Machine-learning estimates, not calculations

When a Ni_i interstitial beside an extra, interstitial H atom in zinc-blende SiGe (F-43m) (an ordered alloy) is calculated with ML-estimated HSE06, the binding energy (positive if they attract) (Fermi level at the conduction band's bottom) is 0.46 eV. We ran ML-predicted HSE06 on Se occupying one As site immediately neighbouring one Sn atom in place of a host Ga atom in zinc-blende GaAs and found that its binding energy for E_F pinned at the valence band's top is -0.48 eV.